- tetragonal PdSn3Ni2C2(103) surface in P4_2mc, no. 105: ML-r2SCAN+rVV10 surface energy 1.09 J/m2
- rhombohedral Ge2SiTiO6(11-26) surface in R3m, no. 160: ML-r²SCAN surface energy 0.67 J/m2
- orthorhombic ZnPd3Sr4(100) surface in Pmm2, no. 25: ML-r²SCAN surface energy 0.61 J/m2
- tetragonal AlInMg14(113) surface in P4/mmm, no. 123: ML-r²SCAN surface energy 0.69 J/m2
- ErAu12 in Ima2, (110) surface: ML-r²SCAN surface energy 0.92 J/m2
- PtC8S4F12 in P21/c, (100) surface: ML-r²SCAN surface energy 0.03 J/m2
- tetragonal Ru9LaSi4(310) surface in I4/mcm, no. 140: ML-r²SCAN surface energy 2.30 J/m2
- DyCrPd4 in I41/amd, (101) surface: ML-r²SCAN surface energy 1.64 J/m2